{"compound": "orthorhombic LiNiVO4 (lithium nickel vanadate)", "space_group": "Pnma", "system": "(101) facet", "method": "ML-r²SCAN", "surface energy per unit area [J m-2]": 0.82}
{"compound": "rhombohedral CaAu8Sc7Te24(0001) slab", "space_group": "R3m", "method": "ML-RPBE", "*CO adsorption energy ΔE from RPBE [eV]": -0.06}